Estimated by a model fitted to DFT

- Pm-3m PrB6(111) on Fm-3m Al(100): ML-r2SCAN+rVV10 ideal work of separation 1.44 J m-2
- R-3m KYS2(0001) on I4/mmm Ba2SnO4(001): ML-r2SCAN+rVV10 ideal work of separation 0.4 J m-2
- NbTe4 (100)/CoO (100): ML-r2SCAN+rVV10 (remark: this method failed a lab check: work of separation) ideal work of separation 0.7 J m-2
- Ti2O (0001)/Pd4Se (100): ML-r2SCAN+rVV10 ideal work of separation 5.51 J m-2